These calculated values have been blurred a little, so none is exact.

For Pd hopping between interstitial positions in θ-alumina (neutral), we find the approximate r2SCAN upper limit of the migration energy within the (2 0 1̄) plane to be about 2.9 eV.
Next is Mo0.5W0.5Se2 on BiITe, where approximate r2SCAN+rVV10 with HSE06 band edges puts the CBO (Mo₀.₅W₀.₅Se₂ relative to BiITe) at about 0.6 eV.
Within approximate r2SCAN, the (0/+) defect level above the top of the valence band for a Si-vacancy complex in cubic diamond (carbon) comes to about 0.19 eV.
For the VBO (InAs₀.₁₈₇₅P₀.₈₁₂₅ relative to In₀.₆₂₅Al₀.₃₇₅As) of InAs0.1875P0.8125/In0.625Al0.375As on InP(001), approximate HSE06 + spin-orbit coupling yields -0.16 eV.
For a (101̄3) grain boundary in ruthenium with interstitial sulfur at both site 1 and site 3, approximate r2SCAN gives the segregation energy per defect as -1.49 eV.
If you need the lowest energy found at a separation of 4.45 Å relative to the nearest-neighbor pair (charge state -3) for N on the O site next to Mg on the Hf site in monoclinic hafnium oxide (P2₁/c, #14), approximate r2SCAN gives -0.22 eV.
When P on the Si site next to C on the Si site in β-silicon nitride is treated with approximate HSE06, the metastable (3-/2-) defect level below the bottom of the conduction band is about 1.54 eV.
